Approximate values from a learned model for known or invented materials (not calculations)

When Ga₂CaTe₄ [I4̄] is calculated with ML-r2SCAN, the average LTC at 300 K excluding isotope scattering, from r2SCAN Boltzmann transport calculations is 0.65 W m-1 K-1. When the face-centered cubic Ag(111)/tetragonal SnO₂(100) interface is calculated with ML-r2SCAN+rVV10 (remark: this method failed a lab check), the work of separation W_sep is 1.01 J m⁻². We ran ML-r2SCAN on FeMoSi(013) surface [Pnma] and found that its γ_surf is 2.39 J m⁻². We ran ML-r2SCAN+rVV10 on Ni₅Co₉Al₄Se₂₀ [P2/m] and found that its E_form is -0.47 eV per atom. We ran ML-r2SCAN+U on B1 magnesium oxide(331) surface and found that its E_vac − E_VBM is 5.32 eV. We ran ML-r2SCAN+rVV10 on the orthorhombic Cs₂S₃(110)/cubic MgSe(100) interface (remark: this method failed a lab check) and found that its work of separation W_sep is 0.26 J m⁻². When AuCu₆O₈(103) surface [Immm] is calculated with ML-r2SCAN, the vacuum work function is 5.65 eV. When the Ru(0001)/WSi₂(101) interface is calculated with ML-r2SCAN+rVV10 (remark: this method failed a lab check), the work of separation W_sep is 4.66 J m⁻². We ran ML-r2SCAN on In₅Sb₃S [P6₃/mcm] and found that its E_form is -0.16 eV per atom. We ran ML-HSE06 on the Ir_Co defect in Co₂GeSiN₄ [I4̄] (remark: further charges may be stable) and found that its (0/-) thermodynamic transition level above the valence band edge is 2.40 eV. We ran ML-r2SCAN+rVV10 on W₃HfCs₅I₄Cl₁₁ [R3̄] and found that its effective mass of holes is 6.7 m0. When Ga₃Pt₃Au [R3̄] is calculated with ML-r2SCAN, the bulk resistivity at room temperature is 27.3 μΩ·cm. We ran ML-r2SCAN+U and HSE06 on Mn4Sn2BiAsO14 [P-1] and found that its low-frequency dielectric constant is 21.1. When Au2Zn3 [Cmcm] is calculated with ML-r2SCAN+rVV10, the shear modulus of elasticity is 31.8 GPa. When the V_O defect in TbSb₃O₉ [Cmcm] (Δμ at the growth limit of lowest defect ΔH_f) is calculated with ML-r2SCAN with HSE06 band edges (remark: further charges may be stable), the formation energy ΔE_f with the Fermi level at the center of the bandgap is 0.91 eV. We ran ML-r2SCAN on Ti₄N₃(310) surface [I4₁32] and found that its γ_surf is 2.17 J m⁻². We ran ML-r2SCAN+rVV10 on the Sb(0001)/Sr-terminated SrZrO₃(101) interface (remark: this method failed a lab check) and found that its work of separation W_sep is 0.36 J m⁻². We ran ML-r2SCAN+rVV10 on the hexagonal NiSb(101̄0)/rock-salt CdO(100) interface (remark: this method failed a lab check) and found that its work of separation W_sep is 0.70 J m⁻². We ran ML-r2SCAN on Al₄MnRh₃ [Pmmm] and found that its shear modulus of elasticity is 98 GPa. We ran ML-r2SCAN on Ag₃CoCa₄ [P4/mmm] and found that its E_form is -0.13 eV per atom. We ran ML-r2SCAN+rVV10 on the trigonal PtSe₂(0001)/tetragonal CaO₂(001) interface (remark: this method failed a lab check) and found that its work of separation W_sep is 0.35 J m⁻². We ran ML-r2SCAN on Ta₂AlC deposited on diamond(111) and found that its interface energy E_int is 2.51 J m⁻². We ran ML-r2SCAN on Y₁₅Cu₃Te₂₅Pd₂ [P3] and found that its shear modulus of elasticity is 21.2 GPa. When Li solute in Rh at 800 K is calculated with ML-r2SCAN, the segregation free energy at grain boundaries (ΔF_seg) is -0.26 eV.